{"formula": "Rb12U3Al2As9S6", "sg": "P21/c", "xc": "ML-r²SCAN+rVV10", "E_coh [eV atom⁻¹]": 3.64}
{"formula": "BaCaPdSi3", "sg": "Fmmm", "xc": "ML-DFT (r2SCAN)", "E_coh [eV atom⁻¹]": 4.38}
{"formula": "Y5Zr6Ti4N25", "sg": "Cm", "xc": "ML-DFT (r2SCAN)", "E_coh [eV atom⁻¹]": 6.27}
{"formula": "Ca21In7Ga11", "sg": "Im-3", "xc": "ML-DFT (r2SCAN)", "E_coh [eV atom⁻¹]": 2.86}
{"formula": "Be13GeTe14", "sg": "P3m1", "xc": "ML-r²SCAN+rVV10", "E_coh [eV atom⁻¹]": 3.60}
{"formula": "Y2PdSnSe6", "sg": "Pnma", "xc": "ML-DFT (r2SCAN)", "E_coh [eV atom⁻¹]": 4.33}
{"formula": "Y8IrPd2Ga", "sg": "Cmmm", "xc": "ML-DFT (r2SCAN)", "E_coh [eV atom⁻¹]": 4.84}
{"formula": "Fr2RbZnF6", "sg": "P3m1", "xc": "ML-DFT (r2SCAN)", "E_coh [eV atom⁻¹]": 3.49}
{"formula": "KRb3Sn2I4Cl8", "sg": "R3m", "xc": "ML-DFT (r2SCAN)", "E_coh [eV atom⁻¹]": 2.85}
{"formula": "Os3Rh", "sg": "Fm-3m", "xc": "ML-DFT (r2SCAN)", "E_coh [eV atom⁻¹]": 7.17}
{"formula": "Y6Ge2Ru", "sg": "Pnma", "xc": "ML-DFT (r2SCAN)", "E_coh [eV atom⁻¹]": 4.98}
{"formula": "YAg2Pd9", "sg": "Fdd2", "xc": "ML-DFT (r2SCAN)", "E_coh [eV atom⁻¹]": 4.17}
{"formula": "LaYSb2O8", "sg": "I-4", "xc": "ML-DFT (r2SCAN)", "E_coh [eV atom⁻¹]": 5.51}
{"formula": "BaZrSe2S", "sg": "P4/mmm", "xc": "ML-r²SCAN+rVV10", "E_coh [eV atom⁻¹]": 5.31}
{"formula": "GaIrO4", "sg": "P21/c", "xc": "ML-DFT (r2SCAN)", "E_coh [eV atom⁻¹]": 4.93}
{"formula": "RbNi3H2", "sg": "P21/m", "xc": "ML-DFT (r2SCAN)", "E_coh [eV atom⁻¹]": 3.16}
{"formula": "Pb2Hf5C4", "sg": "P-3m1", "xc": "ML-r²SCAN+rVV10", "E_coh [eV atom⁻¹]": 7.22}
{"formula": "Zr2Pt3Zn", "sg": "P4mm", "xc": "ML-DFT (r2SCAN)", "E_coh [eV atom⁻¹]": 5.96}
{"formula": "Ra2CrI", "sg": "R-3m", "xc": "ML-r²SCAN+rVV10", "E_coh [eV atom⁻¹]": 2.79}
{"formula": "LiRhZnSn", "sg": "F-43m", "xc": "ML-DFT (r2SCAN)", "E_coh [eV atom⁻¹]": 3.33}
{"formula": "Ca3La8In6Fe9Ge8", "sg": "R-3m", "xc": "ML-DFT (r2SCAN)", "E_coh [eV atom⁻¹]": 4.15}
{"formula": "Mg11Ga9Ni3Ru3Pt4", "sg": "P3m1", "xc": "ML-DFT (r2SCAN)", "E_coh [eV atom⁻¹]": 3.80}
{"formula": "ZnFeAl4", "sg": "Pmma", "xc": "ML-DFT (r2SCAN)", "E_coh [eV atom⁻¹]": 3.52}
{"formula": "Pd5AlS", "sg": "P321", "xc": "ML-DFT (r2SCAN)", "E_coh [eV atom⁻¹]": 4.37}
{"formula": "LaTi4Rh2", "sg": "P-3m1", "xc": "ML-DFT (r2SCAN)", "E_coh [eV atom⁻¹]": 5.21}
{"formula": "Tl2(AsF6)F2", "sg": "C2/m", "xc": "ML-DFT (r2SCAN)", "E_coh [eV atom⁻¹]": 3.44}
{"formula": "anti-PbCl2-type Cs2S", "xc": "ML-r²SCAN+rVV10", "E_coh [eV atom⁻¹]": 2.80}
{"formula": "LiLa2Sb2Mo2I", "sg": "P4/nmm", "xc": "ML-r²SCAN+rVV10", "E_coh [eV atom⁻¹]": 4.41}
{"formula": "VYH4", "sg": "R-3m", "xc": "ML-DFT (r2SCAN)", "E_coh [eV atom⁻¹]": 3.52}
{"formula": "LaBeTcRh", "sg": "P4/mmm", "xc": "ML-DFT (r2SCAN)", "E_coh [eV atom⁻¹]": 5.01}
{"formula": "CaAuGa", "sg": "P4/nmm", "xc": "ML-DFT (r2SCAN)", "E_coh [eV atom⁻¹]": 3.46}
{"formula": "Ga3Ir(NH3)2(CN)6", "sg": "C2/c", "xc": "ML-r²SCAN+rVV10", "E_coh [eV atom⁻¹]": 4.93}